Surrogate-model predictions

At the ML-DFT-r2SCAN level, amorphous Zn85Ge15 oxide (remark: a learned potential made the glass) shows a zero-frequency dielectric constant of 11.8. At the ML-DFT-r2SCAN level, amorphous Ta65Ge35 oxide (remark: a learned potential made the glass) shows a zero-frequency dielectric constant of 13.3. According to ML-DFT-r2SCAN, a-Si0.61Al0.39ON0.54 (remark: a learned potential made the glass) has a zero-frequency dielectric constant of 7.17. At the ML-DFT-r2SCAN level, a-Al2O3-BaO (38.9 mol% Al2O3, balance BaO) (remark: a learned potential made the glass) shows a zero-frequency dielectric constant of 11.8. According to ML-DFT-r2SCAN, a-Y2O3-GeO2 (36.1 mol% Y2O3, balance GeO2) (remark: a learned potential made the glass) has a zero-frequency dielectric constant of 13.7. According to ML-DFT-r2SCAN, a-ZnO-GeO2-WO3 (28 mol% GeO2 and 21 mol% WO3, balance ZnO) (remark: a learned potential made the glass) has a zero-frequency dielectric constant of 10.8. At the ML-DFT-r2SCAN level, a-S54Sb28As9Ge9 (remark: a learned potential made the glass) shows a zero-frequency dielectric constant of 14.6. According to ML-DFT-r2SCAN, a-Al2O3-B2O3-SiO2 (30.4 mol% B2O3 and 21.4 mol% SiO2, balance Al2O3) (remark: a learned potential made the glass) has a zero-frequency dielectric constant of 6.03. At the ML-DFT-r2SCAN level, a-Al2O3-ZrO2-Y2O3-B2O3 (36 mol% Al2O3, 17.6 mol% Y2O3 and 6.4 mol% B2O3, balance ZrO2) (remark: a learned potential made the glass) shows a zero-frequency dielectric constant of 14.2. According to ML-DFT-r2SCAN, a-P2O5-Al2O3-Y2O3-B2O3 (34 mol% Al2O3, 17 mol% Y2O3 and 4 mol% B2O3, balance P2O5) (remark: a learned potential made the glass) has a zero-frequency dielectric constant of 6.68. At the ML-DFT-r2SCAN level, melt-quenched amorphous B–Zr–Al–Ta–O–N (18.9 at.% B, 8.7 at.% Zr, 6 at.% Al, 4.1 at.% Ta, 56.7 at.% O and 5.6 at.% N) (remark: a learned potential made the glass) shows a zero-frequency dielectric constant of 10.1. At the ML-DFT-r2SCAN level, a-Ta2O5-ZnO (43.8 mol% ZnO, balance Ta2O5) (remark: a learned potential made the glass) shows a zero-frequency dielectric constant of 18.1. According to ML-DFT-r2SCAN, amorphous Ni74Mg26 oxynitride with 49% N (remark: a learned potential made the glass) has a zero-frequency dielectric constant of 14.2. At the ML-DFT-r2SCAN level, a-Te52Sn41Ge7 (remark: a learned potential made the glass) shows a zero-frequency dielectric constant of 39.5. At the ML-DFT-r2SCAN level, a-Sn0.5In0.28Ga0.22O1.75 (remark: a learned potential made the glass) shows a zero-frequency dielectric constant of 14.6. At the ML-DFT-r2SCAN level, a-Al0.91B0.09O0.26N0.83 (remark: a learned potential made the glass) shows a zero-frequency dielectric constant of 9.7. According to ML-DFT-r2SCAN, amorphous Ta78Y10La7Hf5 oxide (remark: a learned potential made the glass) has a zero-frequency dielectric constant of 19.1. At the ML-DFT-r2SCAN level, a-Ta2O5-BaO-TiO2 (36.9 mol% BaO and 9.2 mol% TiO2, balance Ta2O5) (remark: a learned potential made the glass) shows a zero-frequency dielectric constant of 17.1. According to ML-DFT-r2SCAN, amorphous Al2O3-doped SrO (12.4 mol% Al2O3) (remark: a learned potential made the glass) has a zero-frequency dielectric constant of 12.9. According to ML-DFT-r2SCAN, amorphous Si62Al27P11 oxide (remark: a learned potential made the glass) has a zero-frequency dielectric constant of 4.41. According to ML-DFT-r2SCAN, amorphous Cu39S43Te18 (remark: a learned potential made the glass) has a zero-frequency dielectric constant of 17.8. According to ML-DFT-r2SCAN, a-SnO2-ZnO-HfO2 (24 mol% ZnO and 7 mol% HfO2, balance SnO2) (remark: a learned potential made the glass) has a zero-frequency dielectric constant of 15.0. According to ML-DFT-r2SCAN, a-Zn0.64In0.26Ga0.1O1.18 (remark: a learned potential made the glass) has a zero-frequency dielectric constant of 13.5. At the ML-DFT-r2SCAN level, a-B0.78Al0.22O1.5 (remark: a learned potential made the glass) shows a zero-frequency dielectric constant of 4.12.